Estimates, from a fitted model

# ML-estimated band gap [eV]; ML-estimated energy of formation [eV/atom]; ML-estimated thermal conductivity [W/(m K)]; ML-estimated characteristic Debye temperature [K]
LiNb0.18Ta0.82O3 = 4.2 -2.92 3.42 493
PbMg0.15Nb0.85O3 = 3.5 -2.28 1.24 317
Li2AgSbS3 = 2.2 -0.77 0.59 215
TlYbTe2 = 0.8 -1.06 0.85 141
Ba2InLa0.6Sb0.4Se5 = 2.1 -1.64 0.483 197
AgAlSiSe4 = 2.9 -0.68 0.71 227
La0.912Nd0.048FeO3 = 2.2 -2.85 5.0 471
SbN (antimony mononitride) = 1.4 0.20 12.1 305
SiBi4Pd2S10 (No. 135) = 1.0 -0.45 1.03 197
BaSc2Ga2O7 = 4.8 -3.13 2.73 474
EuCuTe1.85Se0.15 = 0.9 -1.07 0.98 181
K8Ag2Sn2S9 = 2.7 -1.09 0.59 201
B0.02Ga0.98As = 1.4 -0.39 18.7 346
FeBiS3 = 0.57 -0.43 1.65 225
Ba3InS4Br = 3.4 -2.03 0.88 217
Na2Ce(PO4)2 = 2.6 -2.87 2.91 421